ML estimates for real and hypothetical materials:

Calculations on a neutral S vacancy defect (VS) in Y2CeCs3S6 in #156 (S-rich conditions) with ML-r2SCAN+rVV10 yield a ΔEf of 5.01 eV.
Calculations on a neutral Co vacancy defect (VCo) in Au2Ga2Te3Co in #5 (Co-rich conditions) with ML-r²SCAN yield a ΔEf of 0.16 eV.
Calculations on a neutral Co vacancy defect (Va_Co) in Co2ReVB2 in #31 (Co-rich conditions) with ML-r²SCAN yield a ΔEf of 1.86 eV.
Calculations on a neutral Te vacancy in Sc7Si2Te2 in Imm2 (Te-rich) with ML-r²SCAN yield a ΔEf of 3.83 eV.
Calculations on a neutral Ru vacancy defect (VRu) in SnTiRu2 in #194 (Ru-rich conditions) with ML-r²SCAN yield a ΔEf of 0.14 eV.
With ML-r²SCAN, we obtain for a neutral Sb vacancy defect (VSb) in La4SiSbN in #63 (Sb-rich conditions) a ΔEf of 4.08 eV.
With ML-r²SCAN, we obtain for a neutral Pt vacancy defect (VPt) in CdPt2 in #227 (Pt-rich conditions) a ΔEf of 1.20 eV.
With ML-r2SCAN+rVV10, we obtain for a neutral O vacancy in PaOICl in R3m (O-rich) a ΔEf of 6.20 eV.
Calculations on a neutral O vacancy defect (VO) in TiIn2O5 in #62 (O-rich conditions) with ML-r²SCAN yield a ΔEf of 4.28 eV.
With ML-r²SCAN, we obtain for a neutral N vacancy defect (VN) in Mn2LaPN in #63 (N-rich conditions) a ΔEf of 3.01 eV.
Calculations on a neutral vanadium vacancy defect (Va_V) in V4NdRbO12 in #15 (V-rich conditions) with ML-r²SCAN yield a ΔEf of 11.34 eV.
With ML-r2SCAN+rVV10, we obtain for a neutral Ag vacancy defect (VAg) in Ta5GaAg6Cs12Te24 in #22 (Ag-rich conditions) a ΔEf of 1.11 eV.
With ML-r²SCAN, we obtain for a neutral O vacancy defect (VO) in Zr15HfY16O56 in #166 (O-rich conditions) a ΔEf of 5.55 eV.
With ML-r²SCAN, we obtain for a neutral O vacancy defect (VO) in In7GaO12 in #148 (O-rich conditions) a ΔEf of 4.11 eV.
Calculations on a neutral Cd vacancy defect (VCd) in CdBi4Te7 in #164 (Cd-rich conditions) with ML-r2SCAN+rVV10 yield a ΔEf of 1.68 eV.
With ML-r²SCAN, we obtain for a neutral Ni vacancy in LaNi4Sn in Cmmm (Ni-rich) a ΔEf of 0.60 eV.
Calculations on a neutral Co vacancy defect (VCo) in Ga10NiCoSc2 in #123 (Co-rich conditions) with ML-r²SCAN yield a ΔEf of 1.31 eV.
Calculations on a neutral Te vacancy defect (VTe) in Zn8Te7Se in #216 (Te-rich conditions) with ML-r2SCAN+rVV10 yield a ΔEf of 3.44 eV.
With ML-r²SCAN, we obtain for a neutral Sc vacancy defect (VSc) in Ni2Sc6Sb in #71 (Sc-rich conditions) a ΔEf of 1.59 eV.
With ML-r²SCAN, we obtain for a neutral O vacancy in K2CaPbO4 in P2/m (O-rich) a ΔEf of 2.75 eV.
Calculations on a neutral Ge vacancy defect (VGe) in Pd3Ba3Ge in #63 (Ge-rich conditions) with ML-r²SCAN yield a ΔEf of 1.69 eV.
With ML-r²SCAN, we obtain for a neutral S vacancy defect (VS) in PtFe3Ba2Se4S3 in #11 (S-rich conditions) a ΔEf of 2.31 eV.
With ML-r²SCAN, we obtain for a neutral Cd vacancy in CdZn7O8 in P3m1 (Cd-rich) a ΔEf of 4.88 eV.
Calculations on a neutral O vacancy defect (VO) in InNiBaO4 in #62 (O-rich conditions) with ML-r2SCAN+U yield a ΔEf of 1.43 eV.